LiRbGa₂Se₄ in C2/c (300 K) was studied in ML-DFT (r2SCAN), where its median lifetime (heat carriers) equals 8.8 ps.
Within ML-r²SCAN+SOC, Li₂Pt(OH)₆ (lithium hexahydroxoplatinate(IV)) in P3̄ is found to have a r2SCAN gap with the coupling of 3.08 eV.
Within ML-DFT (r2SCAN), Ga₄Fe₃Si₂₄Pt₂ in Cm is found to have a resistivity times mean free path along best axis of 58.8 ×10⁻¹⁶ Ω m².
Tb2Ti3Ag4 in I-42m was studied in ML-DFT (r2SCAN), where its interband ε2 (5 eV) equals 5.56.
C₁₄H₂₂Te₂Sn in Cmcm was studied in ML-r²SCAN+rVV10, where its hole mass (along c) equals 1.17 m_e.
NpO(SO₄) in C2/c was studied in ML-r²SCAN shifted to the HSE06 gap, where its onset of direct absorption at 10 per μm equals 4.04 eV.
Mg3Ag4Zn in I4/mmm was studied in ML-DFT (r2SCAN), where its elastic constant (C66) equals 12.0 GPa.
ErCo3B2 in P6/mmm was studied in ML-DFT (r2SCAN) (remark: 4f moments left out), where its spin polarisation of current equals 17 %.